Machine-learning estimates for known or invented materials.

Compound  Space group  System  Functional  Remark  Result
ZnTe(001) with an AuGa overlayer  -  -  ML-r2SCAN meta-GGA  -  energy per unit interface area 0.62 J/m2
a-Ge15Sb15Te70  -  -  ML-r2SCAN+rVV10  a learned potential made the glass  dens. 5.65 g/cc
Mg5ZnSn2  Cmcm, no. 63  -  ML-r2SCAN meta-GGA  -  predicted band gap Eg 0.00 eV
(0001)-oriented Hf2TaN3 surface  P-3m1, no. 164  -  ML-r2SCAN meta-GGA  -  work function 4.37 eV
CeAcBeN3  P21/m  -  ML-r2SCAN meta-GGA  -  hole effective mass 1.31 m₀
Pt3Sn(111) coating on Ga2O3(11−20) (corundum structure)  -  -  ML-r2SCAN+rVV10  this method failed a lab check  separation work 1.18 J/m2
Ba(110) coating on MoN-terminated MoN(11−20) (δ-MoN type)  -  -  ML-r2SCAN+rVV10  this method failed a lab check  separation work 2.10 J/m2
Ca3W2O9  C2/c  neutral O vacancy, O-rich  ML-HSE06 hybrid DFT  -  formation energy E_f 4.95 eV
Li3O  P-31m, no. 162  -  ML-r2SCAN meta-GGA  -  bulk modulus B0 32.0 GPa
SrThTeO6  P312  -  ML-r2SCAN meta-GGA  -  optical dielectric constant calculated with r2SCAN 3.46
Sr2Ag3Zn  Cm, no. 8  -  ML-r2SCAN meta-GGA  -  shear elastic modulus 15.9 GPa
CsYMo2O8  P-3m1, no. 164  -  ML-r2SCAN meta-GGA  -  hole effective mass 4.8 m₀
Ru(0001) coating on TiO2-terminated SrTiO3(001) (cubic perovskite type)  -  -  ML-r2SCAN+rVV10  this method failed a lab check  separation work 1.83 J/m2
ZrTe2/single-layer GeSe  -  -  ML-r2SCAN+rVV10 with HSE06 band edges  this method failed a lab check  ΦBn 1.64 eV
Be3Ge2H4N6  P-6, no. 174  -  ML-r2SCAN meta-GGA  -  optical dielectric constant calculated with r2SCAN 3.77
amorphous Si46Al30Zr24 oxynitride with 16% N  -  -  ML-r2SCAN+rVV10  a learned potential made the glass  dens. 3.42 g/cc
Co2In2Ge3  P3, no. 143  -  ML-r2SCAN meta-GGA  -  predicted band gap Eg 0.00 eV
(001)-oriented Ca8Hf3Mn4NbO24 surface  Cm, no. 8  -  ML-r2SCAN+U  -  surface energy γ 1.31 J/m2
amorphous W46Hf44Zr5Si5 oxide  -  -  ML-r2SCAN meta-GGA  a learned potential made the glass  DC dielectric constant 12.1
CaAu5 on Si(110), with segregated S  -  -  ML-r2SCAN with HSE06 band edges  this method failed a lab check  ΦBn 0.53 eV
Cs2SBr6  Fm-3m, no. 225  at 300 K  ML-r2SCAN+rVV10  -  isotope-pure lattice thermal conductivity (LTC) 0.60 W m-1 K-1
NbV2B4  Immm  -  ML-r2SCAN meta-GGA  -  resistivity ρ at 300 K 10.2 μΩ cm
Sc4PdBa3  P4/mmm  (110) surface  ML-r2SCAN meta-GGA  -  work function 2.51 eV
UGaRu2O8  P21, no. 4  -  ML-r2SCAN+U  -  hole effective mass 5.4 m₀
Sc3Ag2Ga  P4/mmm, no. 123  -  ML-r2SCAN meta-GGA  -  predicted band gap Eg 0.00 eV
In2GeS  I-42d  interstitial Ge, in the growth that favours it most  ML-r2SCAN+rVV10 with HSE06 band edges  further charges may be stable  formation energy for EF in the middle of the band gap 1.50 eV
GaSb/Al0.25In0.75P heterostructure on a (001) GaAs substrate  -  -  ML-HSE06 with spin–orbit coupling  this method failed a lab check  valence band offset of GaSb with respect to In0.75Al0.25P 1.62 eV
(130)-oriented ZrTi2O6 surface  Cm, no. 8  -  ML-r2SCAN meta-GGA  -  surface energy γ 1.08 J/m2
(01-12)-oriented Sr3As2 surface  R-3c, no. 167  -  ML-r2SCAN meta-GGA  -  ionization potential 3.49 eV
a-Zr0.62Lu0.38O0.724N0.724  -  -  ML-r2SCAN meta-GGA  a learned potential made the glass  DC dielectric constant 24.9
KLiP2O6  P4/mmm, no. 123  -  ML-r2SCAN meta-GGA  -  hole effective mass 2.86 m₀
TaB2(10-12) on top of ScNiBi(110), lattice match 2  -  -  ML-r2SCAN+rVV10  this method failed a lab check  ideal work of separation (W_sep) 2.75 J/m2